Surrogate-model predictions

1. zinc-blende GaAs, complex of a single W atom replacing Ga and substitutional Si on the Ga site at nearest-neighbour separation: ML-predicted HSE06 energy released by the reaction Si_Ga(+1) + W_Ga(+1) → Si_Ga–W_Ga(+2) -0.19 eV
2. 3C-SiC, Br on C's site next to In on C's site: estimated HSE06 (remark: shallow levels aren't counted) distance of the +2/+1 level below the conduction band 0.43 eV
3. Hf0.5Zr0.5O2 in hafnia's polar orthorhombic form, with Hf and Zr in alternate (001) planes, Ge_Zr substitution paired with a Be atom at an interstitial site: surrogate HSE06 fixed-charge binding energy (q = +2) 0.68 eV
4. beta-Si3N4, Al on Si's site next to Ta on Si's site: ML-estimated HSE06 binding energy with pair and constituents neutral 3.88 eV
5. SiGe, ordered as zinc blende (the real alloy is random), Cr_Si-N_Ge pair: surrogate HSE06 (remark: shallow levels aren't counted) thermodynamic +1/0 level above the valence band 0.29 eV
6. wurtzite BeO, +3 state of Ga(i): ML-r2SCAN hopping barrier for long-range diffusion 1.67 eV
7. θ-Al2O3 (C2/m), nearest-neighbour configuration of W occupying one Al site and P occupying one Al site: estimated HSE06 (remark: shallow levels aren't counted) (-1/-2) level measured from the valence band maximum 5.65 eV
8. monoclinic HfO2 (P21/c), complex of Ni in place of one Hf atom and a vacant O site: surrogate HSE06 pair binding energy at total charge -4 0.97 eV
9. In2O3, Hf on interstitial sites in charge state +2, bixbyite: surrogate r2SCAN kinetic barrier to long-range diffusion 1.93 eV
10. silicon, nearest-neighbour configuration of one Ni atom in an interstitial position and one Ag atom in place of a host Si atom: surrogate HSE06 binding energy (positive if they attract) (Ag_Si(-1) + Ni_i(0) → Ag_Si–Ni_i(-1)) 0.9 eV
11. bixbyite Sc2O3, Ge on Sc's site next to a vacancy of Sc: ML-HSE06 (remark: shallow levels aren't counted) ε(+2/+1) − E_V 0.68 eV
12. β-Ga2O3, boron substituting for gallium next to an extra, interstitial nitrogen atom: estimated HSE06 (remark: shallow levels aren't counted) +3/+2 thermodynamic level below the CBM 3.57 eV